Surrogate-model predictions

HfO2 [Pca21], Y at a site normally held by Hf in the first coordination shell of the Se-on-O substitution by surrogate HSE06 => fixed-charge binding energy for Se_O(0) + Y_Hf(-1) → Se_O–Y_Hf(-1) 0.09 eV
4H-SiC, Al_C-Co_Si complex by ML-predicted HSE06 => binding energy (positive if they attract) (Al_C(-1) + Co_Si(-2) → Al_C–Co_Si(-3)) -0.79 eV
β-Ga2O3, nearest-neighbour pair of the Si_Ga substitutional defect and one Mo atom in place of a host Ga atom by estimated HSE06 => binding energy at E_F = the host's own trapped hole's level -0.87 eV
rock-salt MgO, one Sb atom in place of a host Mg atom and one K atom in an interstitial position on neighbouring sites by ML-HSE06 => binding energy (attraction positive) for Sb_Mg(+1) + K_i(+1) → Sb_Mg–K_i(+2) -0.23 eV
Si, interstitial vanadium diffusion, -1 charge state by ML-r2SCAN meta-GGA => migration barrier 1.38 eV
anatase (TiO2), Mo_Ti-Se_O complex by surrogate HSE06 => binding energy (attraction positive) for Mo_Ti(+1) + Se_O(0) → Mo_Ti–Se_O(+1) 0.02 eV
ZrO2 [P21/c], Al interstitial in the +3 charge state, monoclinic by estimated r2SCAN => kinetic barrier to long-range diffusion 2.25 eV
α-Al2O3, Zn on the Al site beside Sn at an Al site by ML-predicted HSE06 (remark: shallow levels aren't counted) => transition level above valence band (+2/+1) 0.15 eV